ML-r2SCAN+rVV10 predicts that PtSnS4 (space group C2/m, No. 12) has a Young modulus of 72 GPa.

ML-DFT-r2SCAN predicts that Cr3Pd (space group P4/mmm, No. 123) has a smallest principal Drude plasma energy ħω_p of 2.88 eV.